Approximate values from a learned model for known or invented materials (not simulated directly)

According to ML-r²SCAN+rVV10, the (100) face of TaMnFe2OsGe (Cmc21) has a work function φ of 4.46 eV.

According to ML-rev-vdW-DF2, Li2CuBr4 (C2/m) has a predicted band gap Eg of 0.40 eV.

At the ML model of the study of adsorption in HSE06 (starting from r²SCAN's structures) level, the (10-10) face of CaAg2Al3 (P6/mmm) shows a ΔE_ads(COOH) at the HSE06 level of -1.63 eV.

According to ML-r2SCAN, Mn2PtCu8 (C2/m) has a Drude plasma frequency of 4.47 eV.

According to ML-r²SCAN+rVV10, a-Si56N36Cr8 (density 2.466 g/cm³) (remark: a learned potential made the glass) has an E_form of -0.53 eV per atom.

At the ML-r2SCAN level, the (110) face of La6CBi2 (Fm-3m) shows a work function φ of 2.73 eV.

At the ML-r²SCAN with hybrid band edges level, a Ga2AsSb channel with an a-Al0.9Be0.1O1.24N0.14 dielectric (remark: a learned potential made the glass; this method failed a lab check) shows a conduction band discontinuity (barrier for electrons) of 2.54 eV.

At the ML-r2SCAN level, Nb8Ga (Fmmm) shows a shear modulus of elasticity of 44.5 GPa.

According to ML-r²SCAN+rVV10, amorphous As4Se45Te51 (remark: a learned potential made the glass) has a mass per unit volume of 5.17 g/cm^3.

According to an ML model of a learned potential, amorphous As18Te12S70 has a density (d) of 3.02 g/cm^3.

At the ML-r²SCAN on a learned potential's paths level, migration of the oxygen vacancy in ZnHfO3 (R-3) (ion charge: -2, path: the easiest) shows a migration energy barrier of 0.74 eV.

According to ML-r²SCAN+rVV10, La (001) bonded to Mo2N (101) (anti-anatase type) (remark: this method failed a lab check) has a work of separation W_sep of 3.10 J m⁻².

At the ML-r2SCAN level, Ca6ZrS8 (Fm-3m) (at 300 K) shows a lattice thermal conductivity κl in the absence of isotopic disorder of 5.9 W/m·K.

At the ML-r²SCAN, quasi-harmonic to first order level, Ac3PS3 (R3c) shows a direction-averaged linear expansion coefficient αL(300 K) computed with the r2SCAN functional of 12.8 ppm/K.

According to ML-r²SCAN+U, AlCrF5 (Immm) has a hole eff. mass of 7.9 m_0.

At the ML-r²SCAN and HSE06 level, BaSr3RhF11 (Cm) shows a static dielectric constant of 8.4.

According to ML-HSE06, ordered CsAl0.5In0.5Te0.5Se1.5 (Pc) has a predicted band gap Eg of 2.97 eV.

At the ML-r²SCAN+U level, the (0001) face of MnGe(BO3)2 (R-3) shows a specific surface energy of 1.08 J m⁻².

According to ML-r²SCAN+rVV10 with HSE06 band edges, Tm (10-11) (P63/mmc) on TbPO4 (100) (I41/amd) (remark: this method failed a lab check; 4f levels left out) has an n-type barrier height of 2.25 eV.

According to ML-r2SCAN, the (101) surface of HfTiMoNi (P4mm) has a work function φ of 3.76 eV.

At the ML-r²SCAN+U level, Sr2CuTaO6 (Fm-3m) shows a bulk modulus B0 of 170 GPa.

At the ML-r2SCAN level, a neutral missing oxygen atom in BaCa2PtO5 (Immm) (O-rich growth conditions) shows a defect formation energy of 2.51 eV.

According to ML-r²SCAN with HSE06 band edges, a nitrogen-on-oxygen substitution in cubic HfV2O7 (Pa-3) (remark: further charges may be stable) has an acceptor ionization energy (-/0) of 1.94 eV.

At the ML-r2SCAN level, Mo51B38Ti11 metallic glass (remark: a learned potential made the glass) shows a mass per unit volume of 7.95 g/cm^3.

At the ML-r²SCAN with HSE06 band edges level, a missing oxygen atom in double perovskite Ca2MgWO6 (remark: further charges may be stable) shows an E(0/+) - E_VBM of 4.22 eV.

At the ML-r2SCAN level, Sr solute in Ni at 500 K shows a GB segregation free energy of -2.21 eV.

At the ML-r²SCAN with HSE06's shift level, a-Se66P19Ag15 (remark: a learned potential made the glass; this method failed a lab check) shows a predicted Eg (Tauc) of 1.06 eV.

At the ML-HSE06 with spin–orbit coupling level, an InAs0.1875P0.75Sb0.0625/Al0.125Ga0.875As0.25Sb0.75 heterostructure, strained to GaAs0.125Sb0.875 (001) (remark: this method failed a lab check) shows a valence band step from the second layer to the first layer of -0.58 eV.

At the ML-r2SCAN level, Y3As2Se (Immm) shows a bulk resistivity at room temperature of 17.5 micro-ohm cm.

At the ML-HSE06 with spin–orbit coupling level, AlAs0.125P0.875/Al0.25Ga0.75As0.5625P0.4375 on AlP(110) (remark: this method failed a lab check) shows a conduction band step from the first layer to the second layer of 0.39 eV.

At the ML-r²SCAN+rVV10 level, amorphous Nb62Al26Hf8B4 oxide (remark: a learned potential made the glass) shows a Young's modulus E of 84 GPa.

At the ML-r2SCAN level, FeSi3 on amorphous Al2O3 (remark: a learned potential made the glass; this method failed a lab check) shows a metal gate effective work function of 4.14 eV.